Estimated by a model fitted to DFT

orthorhombic TiSi(110)/tetragonal BaO₂(001) by surrogate r²SCAN+rVV10 (remark: this method failed a lab check: work of separation) => work of interfacial separation 2.83 J/m2
tetragonal Sn(110)/trigonal PtSe₂(0001) by surrogate r²SCAN+rVV10 => work of interfacial separation 0.53 J/m2
orthorhombic V₃B₄(001)/tetragonal Sn(110) by surrogate r²SCAN+rVV10 => work of interfacial separation 3.08 J/m2
Fd-3m LaPt2(100) on Pnma SrRuO3(010) by surrogate r²SCAN+rVV10 => work of interfacial separation 4.7 J/m2